Estimates, from a fitted model

Each compound, then its ML-estimated formation enthalpy [eV/atom]
Cs3Au4Br15 is -0.76
C3 Si2 is -0.25
LiTbTe2 is -1.47
As2 C4 O11 Rb4 is -1.65
Au1 Mo7 is 0.07
Au2 S3 is 0.00
Fe2 O1 S2 is -0.82
Ga1 K1 is -0.18
Al3 Br17 Si2 is -1.18
Ag3 Br7 Ca2 is -1.43
Ba3 F1 Ga1 S4 is -2.34
Cu1 S3 is -0.10
Bi1 Cl1 Se1 is -0.67
In2 Si1 (space group Pnnm, No. 58) is 0.03
K5 S2 is -1.18
Ge3 Rh1 is -0.25
VBr4 is -0.88
O14 Pd1 Ta3 Tb3 is -3.15
Cr1.3Ga0.7O3 is -2.37
Li3Y3P4 is -1.38
Cl2 Co1 Mo1 O3 is -1.55
Cs1 F3 Gd2 S2 is -3.24
H4 O10 Se2 Si1 is -1.27
Nb7Au is -0.06